Estimated by a model fitted to DFT

Q: What does surrogate HSE06 give for the Ge_Sn-V_Sn complex in cassiterite (SnO2)?
A: The neutral-state association energy is 0.58 eV.

Task: estimate the ML-predicted HSE06 result for the Zr-on-Zn substitution and the Cu_Zn substitutional defect side by side in zincite (ZnO).
Answer: binding energy with pair and constituents neutral 0.83 eV

Task: estimate the estimated HSE06 result for C on N's site next to La on B's site in c-BN.
Answer: binding energy associated with C_N(-1) + La_B(0) → C_N–La_B(-1) -0.48 eV

Task: estimate the surrogate HSE06 result for an interstitial Cl atom and one S atom in place of a host N atom on neighbouring sites in wurtzite AlN.
Answer: binding energy (positive if they attract) (S_N(+1) + Cl_i(+1) → S_N–Cl_i(+2)) -0.51 eV

Task: estimate the surrogate HSE06 result for C on O's site next to Y on Sn's site in litharge-type SnO.
Answer: neutral complex dissociation energy 0.07 eV

Task: estimate the ML-predicted HSE06 result for a complex of one Hf atom in place of a host Ti atom and a single Y atom replacing Ti at nearest-neighbour separation in rutile TiO2 [P42/mnm].
Answer: binding energy (positive if they attract) (Hf_Ti(0) + Y_Ti(-1) → Hf_Ti–Y_Ti(-1)) -0.1 eV

Task: estimate the surrogate HSE06 result for Ba substituting for Hf in the first coordination shell of the Hf monovacancy in monoclinic HfO2.
Answer: stabilization energy of the pair in Ba_Hf(-2) + v_Hf(0) → Ba_Hf–v_Hf(-2) 2.23 eV

Q: What does estimated HSE06 give for the In_C substitutional defect directly beside O occupying one C site in 4H-SiC?
A: The binding energy (positive if they attract) (between neutral defects) is 2.25 eV.

Task: estimate the ML-estimated HSE06 result for a complex of Mg at a site normally held by Ga and the F_i defect at nearest-neighbour separation in zinc-blende GaAs.
Answer: neutral-state association energy 1.05 eV

Q: What does ML-predicted HSE06 give for O on Se's site next to interstitial O in 2H-WSe2 [P63/mmc]?
A: The binding energy (positive if they attract) (O_Se(0) + O_i(-2) → O_Se–O_i(-2)) is 0.48 eV.

Q: What does ML-predicted HSE06 give for C on Si's site next to interstitial Fe in zinc-blende SiGe [F-43m] (an ordered alloy)?
A: The binding energy evaluated at mid-gap is 0.11 eV.

Task: estimate the surrogate HSE06 result for the nearest-neighbour pair of interstitial K and substitutional F on the O site in α-quartz SiO2.
Answer: pair binding energy (F_O(-1) + K_i(-1) → F_O–K_i(-2)) 0 eV

Task: estimate the surrogate HSE06 result for the Re_Zr-V_Zr complex in Hf0.5Zr0.5O2 in hafnia's polar orthorhombic form, with Hf and Zr in alternate (001) planes.
Answer: binding energy (positive if they attract) (Re_Zr(-1) + v_Zr(-4) → Re_Zr–v_Zr(-5)) -0.33 eV

Q: What does ML-estimated HSE06 give for Sb on the Ga sublattice and substitutional Ag on the In site on neighbouring sites in InGaZnO4 [P2/m] (an ordered alloy)?
A: The association energy for Ag_In(0) + Sb_Ga(+2) → Ag_In–Sb_Ga(+2) is 0.17 eV.

Task: estimate the ML-estimated HSE06 result for the Co_i-Fe_i complex in diamond.
Answer: binding energy (positive if they attract) (Co_i(+1) + Fe_i(0) → Co_i–Fe_i(+1)) 1.1 eV

Q: What does ML-estimated HSE06 give for an extra Cr atom between lattice sites immediately neighbouring Cd at a site normally held by Al in B3 AlAs?
A: The complex binding energy for total charge 0 is 0.59 eV.

Task: estimate the ML-estimated HSE06 result for As on Si's site next to interstitial O in β-Si3N4.
Answer: pair binding energy (As_Si(+1) + O_i(-2) → As_Si–O_i(-1)) 1.83 eV

Task: estimate the ML-HSE06 result for interstitial lithium next to an oxygen interstitial in wurtzite GaN.
Answer: charge-conserving binding energy for Li_i(+1) + O_i(0) → Li_i–O_i(+1) 0.55 eV

Task: estimate the ML-predicted HSE06 result for substitutional Mn on the Ca site adjacent to a single Sr atom replacing Ca in CaF2 [Fm-3m].
Answer: binding energy for Mn_Ca(+1) + Sr_Ca(0) → Mn_Ca–Sr_Ca(+1) 0.25 eV

Q: What does estimated HSE06 give for a nearest-neighbor pair of Si at a Zn site and Be at a Zn site in zinc-blende ZnSe?
A: The binding energy (positive if they attract) (between neutral defects) is 0.21 eV.

Task: estimate the ML-HSE06 result for the Hf_La-Ti_La complex in hexagonal La2O3.
Answer: association energy for Hf_La(+1) + Ti_La(-1) → Hf_La–Ti_La(0) 0.34 eV

Task: estimate the ML-HSE06 result for N at a site normally held by P and one Cu atom in place of a host In atom side by side in zinc-blende InP.
Answer: equilibrium binding energy at the conduction band's bottom 0.06 eV

Q: What does surrogate HSE06 give for a complex of an interstitial vanadium atom and indium on a lattice site in Si?
A: The binding energy (positive if they attract) (In_Si(-1) + vanadium_i(+1) → In_Si–vanadium_i(0)) is 0.7 eV.

Task: estimate the surrogate HSE06 result for a nearest-neighbor pair of a Fe_i interstitial and a N_O substitution in sinoite (Si2N2O).
Answer: binding energy with pair and constituents neutral 2.89 eV